Machine-learning estimates, not calculations

{"compound": "rhombohedral Cr2O3(01-12) with a cubic Cs2ZrCl6(100) overlayer", "method": "ML-estimated r²SCAN+rVV10", "ideal work of separation (W_sep) [J/m^2]": 0.3}
{"compound": "hexagonal ThNi2(10-11) with a cubic ZrRu(110) overlayer", "method": "ML-estimated r²SCAN+rVV10", "ideal work of separation (W_sep) [J/m^2]": 3.34}
{"compound": "monoclinic TaSb2(20-1) with a cubic ZrRu(100) overlayer", "method": "ML-estimated r²SCAN+rVV10", "ideal work of separation (W_sep) [J/m^2]": 2.92}
{"compound": "orthorhombic Cu2CdGeS4(110) with a tetragonal BaAu2O4(100) overlayer", "method": "ML-estimated r²SCAN+rVV10", "ideal work of separation (W_sep) [J/m^2]": 1.19}
{"compound": "cubic NdZn(110) with an orthorhombic ZrSi(001) overlayer", "method": "ML-estimated r²SCAN+rVV10", "ideal work of separation (W_sep) [J/m^2]": 2.48}
{"compound": "rhombohedral KPrO2(10-14) with a tetragonal SrS2(100) overlayer", "method": "ML-estimated r²SCAN+rVV10", "ideal work of separation (W_sep) [J/m^2]": 0.58}
{"compound": "cubic GaAs(111)B with a trigonal Mg3Sb2(0001) overlayer", "method": "ML-estimated r²SCAN+rVV10", "ideal work of separation (W_sep) [J/m^2]": 1.22}
{"compound": "cubic YZn(110) with a hexagonal Ti(0001) overlayer", "method": "ML-estimated r²SCAN+rVV10", "ideal work of separation (W_sep) [J/m^2]": 3.06}
{"compound": "Fe(110)–KBr(001) interface", "method": "ML-estimated r²SCAN+rVV10", "remark": "this method failed a lab check: a work of adhesion's change between two substrates", "separation work [J/m^2]": 0.43}
{"compound": "tetragonal Pa(110) with a rhombohedral As(0001) overlayer", "method": "ML-estimated r²SCAN+rVV10", "ideal work of separation (W_sep) [J/m^2]": 1.6}
{"compound": "trigonal MgBe2N2(0001) with a hexagonal FeSn(0001) overlayer", "method": "ML-estimated r²SCAN+rVV10", "remark": "this method failed a lab check: work of separation", "ideal work of separation (W_sep) [J/m^2]": 1.12}
{"compound": "cubic YAg(100) with an orthorhombic FeAl6(111) overlayer", "method": "ML-estimated r²SCAN+rVV10", "ideal work of separation (W_sep) [J/m^2]": 2.59}
{"compound": "P-6m2 WC(11-20) on Fm-3m La(100)", "method": "ML-estimated r²SCAN+rVV10", "ideal work of separation (W_sep) [J/m^2]": 3.41}
{"compound": "cubic SrTl(110) with a cubic Co(100) overlayer", "method": "ML-estimated r²SCAN+rVV10", "ideal work of separation (W_sep) [J/m^2]": 2.15}
{"compound": "Ta(110)–WB(110) interface", "method": "ML-estimated r²SCAN+rVV10", "remark": "this method has passed no lab check, and failed one on pairs that react", "separation work [J/m^2]": 4.97}
{"compound": "P-6m2 WC(11-20) on Pnma TiSi(110)", "method": "ML-estimated r²SCAN+rVV10", "ideal work of separation (W_sep) [J/m^2]": 3.87}
{"compound": "Cmcm TaB(001) on P-6m2 MoP(10-11)", "method": "ML-estimated r²SCAN+rVV10", "ideal work of separation (W_sep) [J/m^2]": 5.87}
{"compound": "hexagonal Os(0001) with an orthorhombic SrNbO3(010) overlayer", "method": "ML-estimated r²SCAN+rVV10", "ideal work of separation (W_sep) [J/m^2]": 2.91}
{"compound": "tetragonal LaOF(100) with a tetragonal InGaP2(112) [zincblende (110)] overlayer", "method": "ML-estimated r²SCAN+rVV10", "ideal work of separation (W_sep) [J/m^2]": 1.33}
{"compound": "rhombohedral KDyS2(0001) with a hexagonal RhTe(10-11) overlayer", "method": "ML-estimated r²SCAN+rVV10", "remark": "this method failed a lab check: work of separation", "ideal work of separation (W_sep) [J/m^2]": 0.41}
{"compound": "tetragonal PdS(001) with a tetragonal SrGa4(112) overlayer", "method": "ML-estimated r²SCAN+rVV10", "remark": "this method failed a lab check: work of separation", "ideal work of separation (W_sep) [J/m^2]": 2.15}
{"compound": "tetragonal WSi2(101) with a hexagonal Lu(0001) overlayer", "method": "ML-estimated r²SCAN+rVV10", "ideal work of separation (W_sep) [J/m^2]": 3.87}
{"compound": "tetragonal Ba2ZrO4(001) with a tetragonal Mo2B(211) overlayer", "method": "ML-estimated r²SCAN+rVV10", "remark": "this method failed a lab check: work of separation", "ideal work of separation (W_sep) [J/m^2]": 1.22}
{"compound": "P63/mmc V2AlC(0001) on P63/mmc Co(0001)", "method": "ML-estimated r²SCAN+rVV10", "ideal work of separation (W_sep) [J/m^2]": 5.3}